Rough figures, taken from calculations and perturbed at random.

At the approximate r²SCAN+rVV10 with HSE06 band edges level, the conduction band offset of MoSeTe with respect to Mo₀.₅W₀.₅Te₂ for the MoSeTe/MoₓW₁₋ₓTe₂ (x = 0.5) vdW heterojunction is about 0.41 eV.
Modelling the LaOCl/antimonene vdW heterojunction with approximate r²SCAN+rVV10 with HSE06 band edges, one finds that the conduction band offset of LaOCl with respect to antimonene is 1.64 eV.
For the GeI₂/HfSe₃ vdW heterojunction, we find the approximate r²SCAN+rVV10 with HSE06 band edges conduction band offset of GeI₂ with respect to HfSe₃ to be 1.23 eV.
Result for the CdCl₂/MoSTe vdW heterojunction, approximate r²SCAN+rVV10 with HSE06 band edges level, conduction band offset of CdCl₂ with respect to MoSTe: about -0.20 eV.
Method: approximate r²SCAN+rVV10 with HSE06 band edges; property: conduction band offset of WTe₂ with respect to MoTe₂; structure: the WTe₂/MoTe₂ vdW heterojunction; value: 0.20 eV.
Q: What is the approximate r²SCAN+rVV10 with HSE06 band edges conduction band offset of Mo₀.₅W₀.₅Se₂ with respect to HfSe₂ for the MoₓW₁₋ₓSe₂ (x = 0.5)/HfSe₂ vdW heterojunction? A: 0.86 eV.
According to approximate r²SCAN+rVV10 with HSE06 band edges, the conduction band offset of PdS₂ with respect to PtTe₂ for the PdS₂/PtTe₂ vdW heterojunction equals -0.37 eV.
We report the approximate r²SCAN+rVV10 with HSE06 band edges conduction band offset of SnS with respect to HfSeS for the SnS/HfSeS vdW heterojunction as about 2.2 eV.
Approximate r²SCAN+rVV10 with HSE06 band edges puts the conduction band offset of WSSe with respect to PbI₂ for the WSSe/PbI₂ vdW heterojunction at 0.58 eV.
